(C₆H₁₀N₂)Br₂ (space group Ima2) was studied in ML-r2SCAN+rVV10, where its effective hole mass equals 4 mₑ.
melt-quenched amorphous Zn₀.₈₇La₀.₁₃Ox was studied in ML-r2SCAN+rVV10 (remark: a learned potential made the glass), where its Young's modulus equals 84 GPa.
CsInP2S7 (space group C2) was studied in ML-G0W0 with spin-orbit coupling, where its estimated bandgap energy equals 3.9 eV.
BaMnO2I (space group Cmcm) was studied in ML-r2SCAN+U, where its compression modulus equals 41 GPa.
Within ML-r²SCAN, Al₃Cr₃SiAg₉Ge₆ (space group Imma) is found to have a shear modulus μ of 33 GPa.
Within ML-r²SCAN, melt-quenched amorphous Ta₀.₃₆Te₀.₃₃S₀.₃₁ (remark: a learned potential made the glass) is found to have a static k value of 19.
Within ML-r2SCAN+rVV10 with HSE06 band edges, a film of Pb(111) on lithium niobate-structured LiNbO₃(112̄0) is found to have a ΦBn of 0.6 eV.
Within ML-r2SCAN with HSE06 band edges, the Pt₃Sn/SiGe(110) metal-semiconductor junction (remark: this method failed a lab check) is found to have a ΦBn of 0.8 eV.
melt-quenched amorphous silicon-nitrogen (66 at.% Si and 34 at.% N, 2.305 g/cc) was studied in ML-r2SCAN+rVV10 (remark: a learned potential made the glass), where its Young's modulus equals 137 GPa.
amorphous Zr48Ti33Y19 oxynitride with 16% N was studied in ML-r2SCAN with HSE06's shift (remark: a learned potential made the glass; this method failed a lab check), where its estimated Tauc bandgap Eg equals 3.6 eV.
ZnBaSbTe₄ (space group Pccm) was studied in ML-r²SCAN, where its shear modulus μ equals 12 GPa.
Within ML-r2SCAN+rVV10 with HSE06 band edges, Pnnm CaCl2(100) on Cm B4C(010) is found to have a VBO (film relative to the substrate) of -2.3 eV.
Zr2Sn6Bi2Se13 (space group Cmcm) was studied in ML-r2SCAN+rVV10, where its formation energy per atom equals -0.7 eV/atom.
Within ML-RPBE, an In₃ZnEr₄(112) slab (space group P4/mmm) is found to have a DFT-RPBE adsorption energy E_ads of Cl of -2.6 eV.
Within ML-r²SCAN, a Sn₄Cu₃(101̄1) slab (space group R3̄m) is found to have a work function Φ of 4.4 eV.
Within ML-r2SCAN with HSE06 band edges, Zr3Ir on AlGaAs2(001) (remark: this method failed a lab check) is found to have a ΦBn of 0.7 eV.